Estimates, from a fitted model

For each compound: ML-estimated energy gap [electron-volts]; ML-estimated total thermal conductivity [W/(m K)]
CsErMo2O8 3.76, 2.2
NaAuSe1.95S0.05 1.28, 0.76
Cs2Ag0.99Li0.01VCl6 2.35, 0.59
CeOF 3.10, 4.3
CoRb2S8Sn3 1.88, 0.8
ZrH0.04O1.96 5.27, 6.1
C4CoN4Ni 2.96, 4.6
Mg2Si0.95Sn0.05 0.76, 5.5